Calculated results with some random noise added

## MgO (Fm-3m), vacancy of O next to a vacancy of O
approximate HSE results
transition level above valence band (+1/0): 3.82 eV

## HfSiO4 (I41/amd), La on Hf's site
approximate HSE results
transition level above valence band (+1/0): 0.24 eV

## α-Al2O3 (R-3c), C on O's site next to Zr on Al's site
approximate HSE results
remark: C_O–Zr_Al(-2) is lower with its parts further apart; C_O–Zr_Al(-2) has rearranged away from the named sites; the host may rearrange around C_O–Zr_Al(-2); C_O–Zr_Al(-3) has rearranged away from the named sites; the host may rearrange around C_O–Zr_Al(-3)
transition level above valence band (-2/-3): 8.01 eV

## hexagonal La₂O₃ (#164), complex of a N-on-O substitution and an Y-on-La substitution
approximate HSE results
transition level above valence band (0/-1): 2.45 eV